ML estimates for real and hypothetical materials (not first-principles results).

At the ML-r²SCAN+U level, rhombohedral Sb₂Sn(PO₄)₃ [R-3c, No. 167] shows a predicted Eg^SOC of 0.04 eV.
According to ML-r2SCAN, cubic CaInAuMg [F-43m, No. 216] has a predicted Eg^SOC of 0.00 eV.
At the ML-HSE06 level, tetragonal Pt₂RhSb [P4/mmm, No. 123] shows a predicted Eg^SOC of 0.01 eV.
At the ML-B3LYP level, orthorhombic PbSc₂O₄ [Pnma, No. 62] shows a predicted Eg^SOC of 3.84 eV.
According to ML-r2SCAN, tetragonal Er₂Pd₅Ag₂ [P4/mmm, No. 123] (remark: 4f levels left out) has a predicted Eg^SOC of 0.00 eV.
According to ML-HSE06, trigonal AgSrAu₂P₂ [P-3m1, No. 164] has a predicted Eg^SOC of 0.00 eV.
According to ML-HSE06, monoclinic HfZrSN₂ [P2₁/c, No. 14] has a predicted Eg^SOC of 2.34 eV.
At the ML-r2SCAN level, SrZr4CuPt2 [R-3m] shows a predicted Eg^SOC of 0.00 eV.
According to ML-r2SCAN, tetragonal Ca₂YPt₃Al₄ [P-4m2, No. 115] has a predicted Eg^SOC of 0.00 eV.
According to ML-HSE06, wurtzite boron antimonide has a predicted Eg^SOC of 1.10 eV.
According to ML-HSE06, Sr3Bi(BO3)3 [R-3] has a predicted Eg^SOC of 3.96 eV.
According to ML-r2SCAN, tetragonal Co₂Pt₃Al [P4/mmm, No. 123] has a predicted Eg^SOC of 0.00 eV.
At the ML-r2SCAN level, tetragonal Al₄NiCoSi₂ [P-4m2, No. 115] shows a predicted Eg^SOC of 0.00 eV.
At the ML-HSE06 level, trigonal RhGe₃O₃N₃ [P-31m, No. 162] shows a predicted Eg^SOC of 3.18 eV.
According to ML-r2SCAN, orthorhombic Y₄Th₅Zr₁₅Sc₁₀Ni₆ [Amm2, No. 38] has a predicted Eg^SOC of 0.00 eV.
According to ML-HSE06, trigonal KLi₂AcSb₂ [P-3m1, No. 164] has a predicted Eg^SOC of 0.96 eV.